# A fitted model's guesses for known or invented materials (not simulated directly)

Task: estimate the ML-r2SCAN with HSE06 band edges result for a hydrogen interstitial defect (H(i)) in O8 Sn1 Te3 (space group Ia-3) (in the growth limit that most favours this defect) (remark: further charges may be stable).
Answer: formation energy with Fermi level in mid gap 0.3 eV

Task: estimate the ML-r2SCAN with HSE06 band edges result for a vacant calcium site (Va(Ca)) in ordered Sr0.5Ca0.5O (space group I41/amd) (in the growth limit that most favours this defect) (remark: further charges may be stable).
Answer: formation energy with Fermi level in mid gap 0.3 eV

Q: What does ML-r2SCAN+rVV10 with HSE06 band edges give for tellurium on the mercury site (Te(Hg)) in Hg2 Mg1 Te3 (space group Cmc21) (in the growth limit that most favours this defect) (remark: further charges may be stable)?
A: The formation energy with Fermi level in mid gap is 1.4 eV.

Q: What does ML-r2SCAN with HSE06 band edges give for interstitial H in CaAlF5 (space group C2/c) (in the growth that favours it most) (remark: further charges may be stable)?
A: The formation energy with Fermi level in mid gap is 1.5 eV.

Task: estimate the ML-r2SCAN+rVV10 with HSE06 band edges result for bismuth-site lead (Pb(Bi)) in Bi2 Ca4 O1 (space group I4/mmm) (in the growth limit that most favours this defect) (remark: further charges may be stable).
Answer: formation energy with Fermi level in mid gap 0.1 eV

Q: What does ML-r2SCAN with HSE06 band edges give for oxygen-site chlorine (Cl(O)) in B2 Bi1 O6 Y1 (space group R-3) (in the growth limit that most favours this defect) (remark: further charges may be stable)?
A: The formation energy with Fermi level in mid gap is 2.5 eV.

Q: What does ML-r2SCAN+rVV10 with HSE06 band edges give for Dy on Sr's site in Sr3Al2As4 (space group C2/c) (in the growth that favours it most) (remark: further charges may be stable)?
A: The formation energy with Fermi level in mid gap is 0.8 eV.

Q: What does ML-r2SCAN with HSE06 band edges give for zinc on the phosphorus site (Zn(P)) in Ca2 P2 Zn1 (space group P21/c) (in the growth limit that most favours this defect) (remark: further charges may be stable)?
A: The formation energy with Fermi level in mid gap is 2.0 eV.

Task: estimate the ML-r2SCAN with HSE06 band edges result for calcium-site lithium (Li(Ca)) in Ca1 S1 (space group Fm-3m) (in the growth limit that most favours this defect) (remark: further charges may be stable).
Answer: formation energy with Fermi level in mid gap 0.1 eV

Q: What does ML-r2SCAN+rVV10 with HSE06 band edges give for interstitial arsenic (As(i)) in As1 Rh1 S1 (space group Pmn21) (in the growth limit that most favours this defect) (remark: further charges may be stable)?
A: The formation energy with Fermi level in mid gap is 4.4 eV.

Q: What does ML-r2SCAN+rVV10 with HSE06 band edges give for sulfur-site selenium (Se(S)) in As1 S2 (space group P21) (in the growth limit that most favours this defect) (remark: further charges may be stable)?
A: The formation energy with Fermi level in mid gap is 0.0 eV.

Task: estimate the ML-r2SCAN+rVV10 with HSE06 band edges result for Al on Mg's site in Mg3SSe2 (space group Cc) (in the growth that favours it most) (remark: further charges may be stable).
Answer: formation energy with Fermi level in mid gap -0.5 eV

Task: estimate the ML-r2SCAN with HSE06 band edges result for fluorine-site sulfur (S(F)) in Au1 F6 Sr2 (space group Cmm2) (in the growth limit that most favours this defect) (remark: further charges may be stable).
Answer: formation energy with Fermi level in mid gap 4.7 eV

Task: estimate the ML-r2SCAN with HSE06 band edges result for interstitial calcium (Ca(i)) in Ca1 O6 V2 (space group C2/m) (in the growth limit that most favours this defect) (remark: further charges may be stable).
Answer: formation energy with Fermi level in mid gap 0.7 eV

Task: estimate the ML-r2SCAN with HSE06 band edges result for gallium on the sulfur site (Ga(S)) in Ag1 Ga1 S2 (space group I-42d) (in the growth limit that most favours this defect) (remark: further charges may be stable).
Answer: formation energy with Fermi level in mid gap 2.7 eV

Q: What does ML-r2SCAN+rVV10 with HSE06 band edges give for In on Pb's site in PbS2 (space group P63mc) (in the growth that favours it most) (remark: further charges may be stable)?
A: The formation energy with Fermi level in mid gap is 0.5 eV.

Q: What does ML-r2SCAN with HSE06 band edges give for interstitial Li in Ba5Ta4O15 (space group P-3m1) (in the growth that favours it most) (remark: further charges may be stable)?
A: The formation energy with Fermi level in mid gap is -0.8 eV.

Q: What does ML-r2SCAN with HSE06 band edges give for a hydrogen interstitial defect (H(i)) in O4 Pb1 U1 (space group Pbcm) (in the growth limit that most favours this defect) (remark: further charges may be stable)?
A: The formation energy with Fermi level in mid gap is 0.3 eV.

Q: What does an ML model of the study of a defect (r2SCAN+rVV10, against HSE06's band edges) give for phosphorus-site chromium (Cr(P)) in Al2 Bi1 P1 (space group I-42d) (remark: further charges may be stable)?
A: The defect's formation energy in mid-gap, under the growth that favours it is 2.0 eV.

Task: estimate the ML model of the study of a defect (r2SCAN, against HSE06's band edges) result for molybdenum-site manganese (Mn(Mo)) in Mo1 O3 (space group P21/c) (remark: further charges may be stable).
Answer: defect's formation energy in mid-gap, under the growth that favours it 2.9 eV

Q: What does ML-r2SCAN with HSE06 band edges give for C on P's site in ZnTeP14 (space group Pnma) (in the growth that favours it most) (remark: further charges may be stable)?
A: The formation energy with Fermi level in mid gap is 1.9 eV.

Task: estimate the ML model of the study of a defect (r2SCAN, against HSE06's band edges, with one trapped carrier's self-interaction removed) result for interstitial Rb in Tm2TiO5 (space group Pnma) (remark: further charges may be stable).
Answer: defect's formation energy in mid-gap, under the growth that favours it 3.5 eV

Task: estimate the ML-r2SCAN with HSE06 band edges result for a vacant oxygen site (Va(O)) in O4 W1 Zn1 (space group I41/a) (in the growth limit that most favours this defect) (remark: further charges may be stable).
Answer: formation energy with Fermi level in mid gap 0.4 eV

Q: What does an ML model of the study of a defect (r2SCAN+rVV10, against HSE06's band edges) give for an iron interstitial defect (Fe(i)) in ordered In0.5Al0.5Sb (space group I-42d) (remark: further charges may be stable)?
A: The defect's formation energy in mid-gap, under the growth that favours it is 2.3 eV.

Task: estimate the ML-r2SCAN with HSE06 band edges result for vanadium-site niobium (Nb(V)) in gurimite (Ba3V2O8) (in the growth limit that most favours this defect) (remark: further charges may be stable).
Answer: formation energy with Fermi level in mid gap 0.6 eV

Q: What does an ML model of the study of a defect (r2SCAN, against HSE06's band edges) give for arsenic-site germanium (Ge(As)) in As1 N30 Pm31 (space group R-3) (remark: further charges may be stable)?
A: The defect's formation energy in mid-gap, under the growth that favours it is 0.7 eV.

Task: estimate the ML-r2SCAN with HSE06 band edges result for a vacant sulfur site (Va(S)) in S4 Y2 Zn1 (space group Fd-3m) (in the growth limit that most favours this defect) (remark: further charges may be stable).
Answer: formation energy with Fermi level in mid gap 0.0 eV

Q: What does ML-r2SCAN with HSE06 band edges give for phosphorus-site oxygen (O(P)) in Na1 P1 S2 Y2 (space group P-3m1) (in the growth limit that most favours this defect) (remark: further charges may be stable)?
A: The formation energy with Fermi level in mid gap is 0.1 eV.

Q: What does ML-r2SCAN with HSE06 band edges give for a vacant phosphorus site (Va(P)) in Ca3 Ga2 P4 (space group C2/c) (in the growth limit that most favours this defect) (remark: further charges may be stable)?
A: The formation energy with Fermi level in mid gap is 1.8 eV.

Q: What does an ML model of the study of a defect (r2SCAN, against HSE06's band edges) give for an antimony interstitial defect (Sb(i)) in Ge1 K2 Mg1 (space group Cmcm) (remark: further charges may be stable)?
A: The defect's formation energy in mid-gap, under the growth that favours it is 1.8 eV.

Q: What does ML-r2SCAN with HSE06 band edges give for interstitial Gd in GdOF (space group P21/c) (in the growth that favours it most) (remark: further charges may be stable)?
A: The formation energy with Fermi level in mid gap is 1.9 eV.

Task: estimate the ML-r2SCAN with HSE06 band edges result for a vacant oxygen site (Va(O)) in Ca1 Ge3 O4 (space group P-62c) (in the growth limit that most favours this defect) (remark: further charges may be stable).
Answer: formation energy with Fermi level in mid gap 1.5 eV